# ML estimates for possibly hypothetical materials (not simulated directly)

Within ML-r²SCAN, LaNiRh<sub>2</sub>Ga<sub>4</sub> [R-3m, no. 166] is found to have a Drude plasma frequency of 4.30 eV.

Within ML-r2SCAN+rVV10, Pm-3m LaSn3(100) on F-43m InAs(110) (remark: this method failed a lab check) is found to have an interface separation energy of 1.05 J/m2.

Y<sub>5</sub>Ti<sub>6</sub>B<sub>10</sub>C<sub>6</sub> [P-3m1, no. 164] was studied in ML-r2SCAN+rVV10, where its predicted E<sub>gap</sub> equals 0.00 eV.

Within ML-r2SCAN+rVV10, amorphous Sb30Ag3Se67 (remark: a learned potential made the glass) is found to have a mass density of 5.19 g/cm3.

Hf<sub>0.6</sub>Ti<sub>0.15</sub>Zr<sub>0.14</sub>La<sub>0.11</sub>O<sub>x</sub> glass was studied in ML-r2SCAN+rVV10 (remark: a learned potential made the glass), where its mass density equals 7.78 g/cm3.

ZrCo2B2 [I4/mmm] was studied in ML-GGA-PBEsol, where its room-temperature resistivity equals 9.2 uOhm cm.

Within ML-r²SCAN, V<sub>5</sub>Ni<sub>30</sub>Ir<sub>2</sub>Rh<sub>3</sub> [P4/mmm, no. 123] is found to have a Drude plasma frequency of 2.77 eV.

Sr<sub>3</sub>IrO<sub>6</sub> [R-3, no. 148] was studied in ML-r2SCAN and HSE06, where its ε(0) equals 11.6.

A substitutional Ca impurity at the Rb site (Ca<sub>Rb</sub>) in Rb<sub>4</sub>Zn<sub>4</sub>SO<sub>5</sub> [Ama2, no. 40] was studied in ML-HSE (remark: further charges may be stable), where its acceptor ionization energy (0/-) equals 3.24 eV.

CoSn2O2(PO4)2 [P21/c] (at 300 K) was studied in ML-r2SCAN+U, where its monoisotopic lattice thermal conductivity equals 4.1 W/m-K.

Within ML-r²SCAN, NaHfTe<sub>2</sub> [R-3m, no. 166] (remark: without LO-TO splitting) is found to have a highest-frequency Γ mode without LO–TO splitting of 181 cm^-1.

A substitutional Ti impurity at the Ta site (Ti<sub>Ta</sub>) in Sr<sub>4</sub>AlTaO<sub>8</sub> [P2<sub>1</sub>/c, no. 14] (in the growth that favours it most) was studied in ML-r2SCAN with HSE06 band edges (remark: further charges may be stable), where its formation energy for E<sub>F</sub> in the middle of the band gap equals -0.46 eV.

Within ML-r2SCAN+rVV10 with HSE06 band edges, La(001) on LaGaO3(010) (orthorhombic perovskite structure) is found to have a Φ<sub>Bn</sub> of 1.65 eV.

the Ca<sub>5</sub>V<sub>3</sub>O<sub>12</sub>Cl apatite (0001) surface was studied in ML-r2SCAN+rVV10, where its ionization energy equals 7.04 eV.

Within ML-r²SCAN, amorphous Si51Sr28Y16Ti5 oxide (remark: a learned potential made the glass) is found to have a predicted electronic gap counting tail states of 3.70 eV.

Within ML-r²SCAN, glassy Ta–Zr (55 at.% Ta and 45 at.% Zr) (remark: a learned potential made the glass) is found to have a mass density of 11.40 g/cm3.

Within ML-r²SCAN, Ti2InAs2O [I4/mcm] is found to have an E<sub>form</sub> of -1.25 eV/atom.

a Ni<sub>3</sub>Al/GaP(110) stack was studied in ML-r²SCAN, where its interface energy per unit area equals 0.78 J/m2.

Within ML-r2SCAN with HSE06 band edges, P vacancy in LaSiSnP [Cc] (remark: further charges may be stable) is found to have an acceptor ionization energy (0/-) of 0.50 eV.

Within ML-r2SCAN+rVV10 with HSE06 band edges, tetragonal NaMgAs(001) covered by cubic SrSe(100) is found to have a valence-band edge of SrSe above that of NaMgAs of -1.00 eV.

Within ML-HSE, Lu<sub>2</sub>Sc<sub>2</sub>InAl<sub>3</sub>O<sub>12</sub> [P-1, no. 2] (remark: without LO-TO splitting) is found to have a highest-frequency Γ mode without LO–TO splitting of 772 cm^-1.

Ho vacancy hopping in holmium tantalate [C2/c, no. 15] (ion charge: 3, path: the easiest) was studied in ML-HSE06 on a learned potential's paths, where its migration barrier equals 3.12 eV.

La<sub>0.7</sub>Ti<sub>0.3</sub>O<sub>x</sub> glass was studied in ML-r²SCAN (remark: a learned potential made the glass), where its static k value equals 24.5.

Within ML-r²SCAN, In<sub>0.46</sub>Ga<sub>0.42</sub>Mg<sub>0.12</sub>O<sub>x</sub> glass (remark: a learned potential made the glass) is found to have a static k value of 13.6.